Machine-learning estimates, not calculations

Compound  Functional  Remark  Work of separation W_sep [J/m²]
ScAl3(111) [Pm-3m] on top of Ta2AlC(0001) [P6_3/mmc]  ML-estimated r2SCAN+rVV10  -  4.04
CdS(100) [F-43m] on top of ZnGa2Te4(100) [I-4]  ML-estimated r2SCAN+rVV10  -  1.46
RbCl(110) [Fm-3m] on top of In2Si2O7(010) [C2/m]  ML-estimated r2SCAN+rVV10  -  1.11
CoGa3(111) [P4_2/mnm] on top of SnS(100) [Pnma]  ML-estimated r2SCAN+rVV10  this method failed a lab check: work of separation  0.79
P42/n Nb3Si(110) on Fm-3m Ag(110)  ML-estimated r2SCAN+rVV10  -  2.69
ZrB2(11-20) [P6/mmm] on top of YTaO4(001) [P2/c]  ML-estimated r2SCAN+rVV10  this method failed a lab check: work of separation  1.7
R-3m NaErS2(0001) on P-3m1 Pd3P2S8(0001)  ML-estimated r2SCAN+rVV10  -  0.28
BaH2(100) [Pnma] on top of InAs(111)A [F-43m]  ML-estimated r2SCAN+rVV10  -  1.05
Pm-3m TbHg(110) on P42/n Zr3Ge(100)  ML-estimated r2SCAN+rVV10  -  2.72
Mo3Te4(01-12) [R-3] on top of PbF2(110) [Fm-3m]  ML-estimated r2SCAN+rVV10  this method failed a lab check: work of separation  0.33
Pt(100) [Fm-3m] on top of TiGa3(001) [I4/mmm]  ML-estimated r2SCAN+rVV10  -  4.88
Mn2Au(001) [I4/mmm] on top of MgAg(111) [Pm-3m]  ML-estimated r2SCAN+rVV10  -  2.28
NbSe2(0001) [P6_3/mmc] on top of Cu2O(111) [Pn-3m]  ML-estimated r2SCAN+rVV10  this method failed a lab check: work of separation  0.88
Pd3Sn(100) [Pm-3m] on top of IrO2(110) [P4_2/mnm]  ML-estimated r2SCAN+rVV10  -  2.18
Al(100) [Fm-3m] on top of NiAs(10-10) [P6_3/mmc]  ML-estimated r2SCAN+rVV10  -  1.62
LaRh2(100) [Fd-3m] on top of Ti3AlN(110) [Pm-3m]  ML-estimated r2SCAN+rVV10  -  4.1
SrHg(111) [Pm-3m] on top of ZrSi2(010) [Cmcm]  ML-estimated r2SCAN+rVV10  -  1.75
Nb2Se(001) [C2/m] on top of CaGe2O5(010) [P-1]  ML-estimated r2SCAN+rVV10  this method failed a lab check: work of separation  0.68
Pm-3m ThRh3(111) on Cmce Ga(001)  ML-estimated r2SCAN+rVV10  -  3.27
Zn(0001) coating on W2C(111)  ML-estimated r2SCAN+rVV10  this method has passed no lab check, and failed one on pairs that react  2.56
Pt(001) coating on Y2Si2O7(111)  ML-estimated r2SCAN+rVV10  this method failed a lab check: a work of adhesion's change between two substrates  1.04
LiGa(100) [Fd-3m] on top of AuSn(10-11) [P6_3/mmc]  ML-estimated r2SCAN+rVV10  -  1.77
Co(111) [Fm-3m] on top of SiO2(101) [P4_12_12]  ML-estimated r2SCAN+rVV10  this method failed a lab check: work of separation  2.19
Ti3AlN(110) [Pm-3m] on top of TmAu(110) [Pm-3m]  ML-estimated r2SCAN+rVV10  -  3.14